Estimated by a model fitted to DFT

Within ML-predicted r2SCAN+rVV10, ScGe$_{2}$(001) deposited on Cu$_{2}$WS$_{4}$(001) (remark: this method failed a lab check: work of separation) is found to have a W$_{sep}$ of 0.51 J m-2. YB$_{2}$(10$\bar{1}$1) deposited on LaSn$_{3}$(110) was studied in ML-predicted r2SCAN+rVV10, where its W$_{sep}$ equals 2.17 J m-2. VRh$_{3}$(110) deposited on Ni$_{3}$Sn$_{4}$(001) was studied in ML-predicted r2SCAN+rVV10, where its W$_{sep}$ equals 3.54 J m-2. R-3m NaHoS2(0001) on F-43m AlAs(111)A was studied in ML-predicted r2SCAN+rVV10, where its W$_{sep}$ equals 0.83 J m-2. Within ML-predicted r2SCAN+rVV10, Pm-3m Ti3AlN(100) on P42/mnm SnO2(100) (remark: this method failed a lab check: work of separation) is found to have a W$_{sep}$ of 3.61 J m-2. NdSe(100) deposited on NbAu$_{2}$(11$\bar{2}$0) was studied in ML-predicted r2SCAN+rVV10, where its W$_{sep}$ equals 2.13 J m-2. Within ML-predicted r2SCAN+rVV10, AlF$_{3}$(10$\bar{1}$4) deposited on Ca$_{3}$BiN(110) is found to have a W$_{sep}$ of 0.96 J m-2. BaNbO$_{3}$(110) deposited on IrGe$_{4}$(10$\bar{1}$1) was studied in ML-predicted r2SCAN+rVV10, where its W$_{sep}$ equals 1.22 J m-2. P-6m2 LiPd(10-10) on I4/mmm Pt2Si(101) was studied in ML-predicted r2SCAN+rVV10, where its W$_{sep}$ equals 2.85 J m-2. FeAl$_{3}$Si$_{2}$(110) deposited on LaCuO$_{2}$(11$\bar{2}$0) was studied in ML-predicted r2SCAN+rVV10 (remark: this method failed a lab check: work of separation), where its W$_{sep}$ equals 1.28 J m-2. the Mg(0001)/Sr-terminated SrSnO$_{3}$(010) interface was studied in ML-predicted r2SCAN+rVV10 (remark: this method failed a lab check: a work of adhesion's change between two substrates), where its W$_{sep}$ equals 0.81 J m-2. ZrOS(110) deposited on Cu$_{2}$HgGeS$_{4}$(001) was studied in ML-predicted r2SCAN+rVV10, where its W$_{sep}$ equals 0.57 J m-2. Within ML-predicted r2SCAN+rVV10, Cu$_{2}$ZnSiTe$_{4}$(001) deposited on Ba$_{2}$MgWO$_{6}$(100) is found to have a W$_{sep}$ of 1.15 J m-2. ZrSi$_{2}$(021) deposited on RuB$_{2}$(110) was studied in ML-predicted r2SCAN+rVV10, where its W$_{sep}$ equals 2.78 J m-2. Within ML-predicted r2SCAN+rVV10, TbZn(110) deposited on TaAs(001) is found to have a W$_{sep}$ of 3.29 J m-2. P63/mmc Co(10-10) on Pm-3m ScPt3(110) was studied in ML-predicted r2SCAN+rVV10, where its W$_{sep}$ equals 4.32 J m-2. Within ML-predicted r2SCAN+rVV10, Co$_{2}$AlSi$_{2}$(11$\bar{2}$0) deposited on TaSi$_{2}$(10$\bar{1}$0) is found to have a W$_{sep}$ of 3.44 J m-2. P6/mmm MgB2(10-11) on F-43m DyNiSb(100) was studied in ML-predicted r2SCAN+rVV10 (remark: this method failed a lab check: work of separation), where its W$_{sep}$ equals 2.27 J m-2. Rb$_{2}$SnCl$_{6}$(100) deposited on CdP$_{2}$(010) was studied in ML-predicted r2SCAN+rVV10, where its W$_{sep}$ equals 0.36 J m-2. Gd$_{2}$BiO$_{2}$(001) deposited on AuZn(100) was studied in ML-predicted r2SCAN+rVV10, where its W$_{sep}$ equals 2.4 J m-2. Mo$_{2}$C(101) deposited on Zr$_{5}$Te$_{6}$(10$\bar{1}$0) was studied in ML-predicted r2SCAN+rVV10, where its W$_{sep}$ equals 2.72 J m-2. Within ML-predicted r2SCAN+rVV10, MgSiAs$_{2}$(100) deposited on InP(110) is found to have a W$_{sep}$ of 1.02 J m-2. the Al$_{3}$Sc(111)/TiB(210) interface was studied in ML-predicted r2SCAN+rVV10 (remark: this method has passed no lab check, and failed one on pairs that react), where its W$_{sep}$ equals 3.42 J m-2. HfSe$_{3}$(001) deposited on SrTiO$_{3}$(100) was studied in ML-predicted r2SCAN+rVV10, where its W$_{sep}$ equals 0.43 J m-2.